Machine-learning estimates, not calculations

estimated r²SCAN+rVV10 predicts that SiO2(110) (I-42d) with a MoGe2(101) (Pnma) overlayer (remark: this method failed a lab check: work of separation) has a work of separation of 1.52 J/m². estimated r²SCAN+rVV10 predicts that Ni3S2(01-12) (R32) with a ScAs(100) (Fm-3m) overlayer has a work of separation of 2.11 J/m². estimated r²SCAN+rVV10 predicts that P63/mmc Nb2GaC(0001) on Fdd2 Y3Ge5(010) has a work of separation of 3.17 J/m². estimated r²SCAN+rVV10 predicts that ErAs(100) (Fm-3m) with a Hf(0001) (P63/mmc) overlayer has a work of separation of 2.45 J/m². estimated r²SCAN+rVV10 predicts that Mo2B(211) (I4/mcm) with a BaNb7O9(001) (P4/mmm) overlayer has a work of separation of 1.85 J/m². estimated r²SCAN+rVV10 predicts that Fm-3m Pt(110) on P-6m2 ZrTe(11-20) has a work of separation of 3.88 J/m². estimated r²SCAN+rVV10 predicts that Ti3AlN(100) (Pm-3m) with a TiTc(100) (Pm-3m) overlayer has a work of separation of 4.7 J/m². estimated r²SCAN+rVV10 gives LaCuOSe(100) (P4/nmm) with a KDyS2(10-14) (R-3m) overlayer a work of separation of 1.02 J/m². estimated r²SCAN+rVV10 predicts that Na2S(110) (Fm-3m) with a Mo3B2(100) (P4/mbm) overlayer (remark: this method failed a lab check: work of separation) has a work of separation of 1.34 J/m². estimated r²SCAN+rVV10 predicts that HfSi(110) (Pnma) with a LuRh2(100) (Fd-3m) overlayer has a work of separation of 3.78 J/m². estimated r²SCAN+rVV10 predicts that NdN(100) (Fm-3m) with a Ta(110) (Im-3m) overlayer (remark: this method failed a lab check: work of separation) has a work of separation of 2.6 J/m². estimated r²SCAN+rVV10 gives CdS(11-20) (P63mc) with an YbPd(110) (Pm-3m) overlayer (remark: this method failed a lab check: work of separation) a work of separation of 1.51 J/m². estimated r²SCAN+rVV10 gives the LiTaO3(11−20)–K(110) interface (remark: this method failed a lab check: a work of adhesion's change between two substrates) a work of separation of 0.91 J/m². estimated r²SCAN+rVV10 gives Fm-3m KCl(100) on F-43m AlSb(110) a work of separation of 0.2 J/m². estimated r²SCAN+rVV10 predicts that SrHfO3(001) (Pnma) with a NdOCl(001) (P4/nmm) overlayer has a work of separation of 0.82 J/m². estimated r²SCAN+rVV10 predicts that SiO2(001) (I-42d) with a NaF(100) (Fm-3m) overlayer has a work of separation of 1.38 J/m². estimated r²SCAN+rVV10 predicts that Ba3As2O8(0001) (R-3m) with a SrGeTeO6(0001) (P312) overlayer has a work of separation of 1.2 J/m². estimated r²SCAN+rVV10 predicts that ZrSi2(001) (Cmcm) with a TiGa3(001) (I4/mmm) overlayer has a work of separation of 2.88 J/m². estimated r²SCAN+rVV10 gives the B-terminated HfB2(0001)–AgMg(110) interface (remark: this method has passed no lab check, and failed one on pairs that react) a work of separation of 3.1 J/m². estimated r²SCAN+rVV10 gives BaMg2Sb2(10-11) (P-3m1) with a Ti2O(01-11) (P-3m1) overlayer (remark: this method failed a lab check: work of separation) a work of separation of 1.17 J/m². estimated r²SCAN+rVV10 gives P63/mcm Hf5Si3(0001) on R-3m TlBiTe2(0001) (remark: this method failed a lab check: work of separation) a work of separation of 1.53 J/m². estimated r²SCAN+rVV10 gives KZnF3(110) (Pm-3m) with a MoS2(0001) (R3m) overlayer a work of separation of 0.25 J/m². estimated r²SCAN+rVV10 predicts that Li2S(110) (Fm-3m) with a NdPt2(110) (Fd-3m) overlayer (remark: this method failed a lab check: work of separation) has a work of separation of 1.21 J/m². estimated r²SCAN+rVV10 predicts that SrMg2N2(10-11) (P-3m1) with a Ta2N(11-2-1) (P-31m) overlayer (remark: this method failed a lab check: work of separation) has a work of separation of 1.73 J/m².